Values estimated by a neural network for known or invented materials (not calculations):

Within ML-r²SCAN+rVV10, Zr3Te7 (No. 59) is found to have a ρ_0λ product of 40.7 ×10⁻¹⁶ Ω m².

Mo2Ir12Si7 (P-3) was studied in ML-DFT-r2SCAN, where its ρ_0λ product equals 42.6 ×10⁻¹⁶ Ω m².

Y2Ta5ZnSi6 (No. 6) was studied in ML-DFT-r2SCAN, where its ρ_0λ product equals 32.4 ×10⁻¹⁶ Ω m².

Within ML-r²SCAN+rVV10, Mg6ZrO2 (No. 15) is found to have a ρ_0λ product of 25.7 ×10⁻¹⁶ Ω m².

Within ML-DFT-r2SCAN, SnCrCu2 (P4/mmm) is found to have a ρ_0λ product of 19.2 ×10⁻¹⁶ Ω m².

Within ML-DFT-r2SCAN, Ba2MgPt2Zn3 (No. 8) is found to have a ρ_0λ product of 20.5 ×10⁻¹⁶ Ω m².

Ti3Pt2In3 (No. 189) was studied in ML-DFT-r2SCAN, where its ρ_0λ product equals 25.1 ×10⁻¹⁶ Ω m².

Pt12GaSb3 (No. 123) was studied in ML-DFT-r2SCAN, where its ρ_0λ product equals 20.4 ×10⁻¹⁶ Ω m².

Mg2Ga4InPd (No. 187) was studied in ML-DFT-r2SCAN, where its ρ_0λ product equals 13.6 ×10⁻¹⁶ Ω m².

Within ML-r²SCAN+rVV10, La6HfTe5 (No. 12) is found to have a ρ_0λ product of 29.1 ×10⁻¹⁶ Ω m².

Within ML-DFT-r2SCAN, Ra4ThHg5 (No. 123) is found to have a ρ_0λ product of 21.8 ×10⁻¹⁶ Ω m².

Within ML-DFT-r2SCAN, Fe8CuNi7Pd24 (Immm) is found to have a ρ_0λ product of 13.3 ×10⁻¹⁶ Ω m².

Pt2CuBe (No. 225) was studied in ML-DFT-r2SCAN, where its ρ_0λ product equals 10.2 ×10⁻¹⁶ Ω m².

Sc2Ru3In (No. 123) was studied in ML-DFT-r2SCAN, where its ρ_0λ product equals 8.9 ×10⁻¹⁶ Ω m².

MnNi2RhN (No. 123) was studied in ML-DFT-r2SCAN, where its ρ_0λ product equals 11.6 ×10⁻¹⁶ Ω m².

Within ML-DFT-r2SCAN, Ba8Sn3Ge12S (No. 12) is found to have a ρ_0λ product of 82 ×10⁻¹⁶ Ω m².

Within ML-r²SCAN+rVV10, PdIrTe4 (C2/m) is found to have a ρ_0λ product of 21.4 ×10⁻¹⁶ Ω m².

Within ML-DFT-r2SCAN, MgSc3U5Sb7 (I-42m) is found to have a ρ_0λ product of 53.6 ×10⁻¹⁶ Ω m².

Mn5ScIn4 (No. 123) was studied in ML-DFT-r2SCAN, where its ρ_0λ product equals 18.6 ×10⁻¹⁶ Ω m².

MgNi4Pt (No. 65) was studied in ML-DFT-r2SCAN, where its ρ_0λ product equals 9.8 ×10⁻¹⁶ Ω m².

Within ML-DFT-r2SCAN, Ti3NiP4 (No. 6) is found to have a ρ_0λ product of 42.5 ×10⁻¹⁶ Ω m².

Within ML-DFT-r2SCAN, YCo2Cu3 (No. 191) is found to have a ρ_0λ product of 16.2 ×10⁻¹⁶ Ω m².

Within ML-DFT-r2SCAN, ZrNi4Rh (F-43m) is found to have a ρ_0λ product of 14.6 ×10⁻¹⁶ Ω m².

Within ML-DFT-r2SCAN, ScAu5Al (No. 123) is found to have a ρ_0λ product of 13.0 ×10⁻¹⁶ Ω m².